Task: estimate the ML-r2SCAN result for the Ga2AsSb(001)–PdTe2 interface.
Answer: areal energy density of the interface 0.49 J/m²

Q: What does ML-r2SCAN give for TaAl3 on Ga2AsSb(001)?
A: The areal energy density of the interface is 1.19 J/m².

Q: What does ML-r2SCAN give for the SiGe(110)–NiBi2 interface?
A: The areal energy density of the interface is 0.36 J/m².

Q: What does ML-r2SCAN give for the H-terminated diamond(001)–TiCr2 interface?
A: The areal energy density of the interface is 2.94 J/m².

Q: What does ML-r2SCAN give for the AlGaN2(10-10)–NbMnGe interface?
A: The areal energy density of the interface is 2.32 J/m².

Q: What does ML-r2SCAN give for Hf2Ni on GaP(110)?
A: The areal energy density of the interface is -0.26 J/m².

Q: What does ML-r2SCAN give for Cu2As on Si(001), with segregated S?
A: The areal energy density of the interface is 0.36 J/m².

Task: estimate the ML-r2SCAN result for the AlP(001)–IrGe interface.
Answer: areal energy density of the interface 0.93 J/m²

Task: estimate the ML-r2SCAN result for TiIr on ZnSe(001).
Answer: areal energy density of the interface 0.60 J/m²

Task: estimate the ML-r2SCAN result for the BAs(001)–TaPt2 interface.
Answer: areal energy density of the interface 1.30 J/m²

Q: What does ML-r2SCAN give for Ru2B3 on GaN(0001)?
A: The areal energy density of the interface is 1.63 J/m².

Q: What does ML-r2SCAN give for the GaAs(110)–Ni3Si interface?
A: The areal energy density of the interface is 1.25 J/m².